Machine-learning estimates, not calculations

Calculations on cubic La₂Hf₂O₇(110) grown on cubic ScPdSb(110) with ML-predicted r2SCAN+rVV10 yield a work of separation of 1.01 J/m².
With ML-predicted r2SCAN+rVV10, we obtain for orthorhombic Cu₃Sn(100) grown on cubic Rb₂Se(111) (remark: this method failed a lab check: work of separation) a work of separation of 0.41 J/m².
With ML-predicted r2SCAN+rVV10, we obtain for cubic YPd₃(100) grown on tetragonal CdGeAs₂(100) (remark: this method failed a lab check: work of separation) a work of separation of 2.43 J/m².
Calculations on hexagonal Ru(101̄1) grown on trigonal BaMg₂P₂(0001) with ML-predicted r2SCAN+rVV10 (remark: this method failed a lab check: work of separation) yield a work of separation of 2.35 J/m².